Q: What does ML-DFT-r2SCAN give for Zn and Hf on each other's sites in Hf2Zn [I4/mmm] (charge: 0)?
A: The energy to exchange two nearby atoms is 1.90 eV.